Machine-learning estimates, not calculations

ML-HSE06 run on monoclinic ordered Hf₀.₅Zr₀.₅O₂ [Pc, no. 7], complex of a lithium interstitial defect and silicon at the zirconium position, an ordered alloy (remark: shallow levels aren't counted) finished: transition level above valence band (+1/-1) = 4.85 eV
ML-predicted HSE06 run on GaN, complex of a sodium interstitial defect and cadmium at the gallium position (remark: shallow levels aren't counted) finished: transition level above valence band (+1/0) = 0.04 eV
ML-predicted HSE06 run on monoclinic GaInO₄Zn [P2/m, no. 10], complex of tungsten at the indium position and lanthanum at the zinc position, an ordered alloy (remark: shallow levels aren't counted) finished: transition level above valence band (+4/+3) = 1.82 eV
surrogate HSE06 run on baddeleyite-type HfO₂, complex of iodine at the oxygen position and arsenic at the hafnium position (remark: shallow levels aren't counted) finished: transition level above valence band (+8/+6) = 0 eV
surrogate HSE06 run on θ-Al₂O₃ [C2/m, no. 12], complex of molybdenum at the aluminum position and germanium at the aluminum position (remark: shallow levels aren't counted) finished: transition level above valence band (+2/+1) = 3.23 eV
ML-predicted HSE06 run on rutile O₂Ti [P4₂/mnm, no. 136], complex of a copper interstitial defect and phosphorus at the titanium position (remark: shallow levels aren't counted) finished: transition level above valence band (+3/+2) = 1.64 eV
ML-HSE06 run on beta-Ga2O3 [C2/m], Be on Ga's site next to interstitial O (remark: shallow levels aren't counted) finished: transition level above valence band (0/-1) = 2.22 eV
surrogate HSE06 run on hexagonal La₂O₃ [P3̄m1, no. 164], complex of tin at the lanthanum position and nickel at the lanthanum position (remark: shallow levels aren't counted) finished: transition level above valence band (+2/+1) = 0.86 eV
ML-predicted HSE06 run on 2H-MoS2 [P63/mmc], P on Mo's site next to Sr on Mo's site (remark: shallow levels aren't counted) finished: transition level above valence band (-1/-2) = 0.84 eV
ML-HSE06 run on hafnon (HfO₄Si), complex of phosphorus at the silicon position and cadmium at the silicon position (remark: shallow levels aren't counted) finished: transition level above valence band (-3/-5) = 7.07 eV
ML-estimated HSE06 run on 4H-CSi [P6₃mc, no. 186], complex of a hydrogen interstitial defect and a beryllium interstitial defect (remark: shallow levels aren't counted) finished: transition level above valence band (+1/-1) = 2.85 eV
estimated HSE06 run on cubic C [Fd3̄m, no. 227], complex of a lithium interstitial defect and zinc on a lattice site (remark: shallow levels aren't counted) finished: transition level above valence band (0/-1) = 1.76 eV
ML-HSE06 run on AlN, complex of yttrium at the aluminum position and chlorine at the nitrogen position (remark: shallow levels aren't counted) finished: transition level above valence band (+1/0) = 4.81 eV
estimated HSE06 run on MgO, complex of a nickel interstitial defect and nitrogen at the oxygen position (remark: shallow levels aren't counted) finished: transition level above valence band (+2/+1) = 1.52 eV
ML-HSE06 run on alpha-quartz O₂Si, complex of a native oxygen interstitial and aluminum at the silicon position (remark: shallow levels aren't counted) finished: transition level above valence band (-1/-3) = 5.19 eV
ML-estimated HSE06 run on cubic BN [F4̄3m, no. 216], complex of a carbon interstitial defect and tungsten at the boron position (remark: shallow levels aren't counted) finished: transition level above valence band (+1/0) = 3.47 eV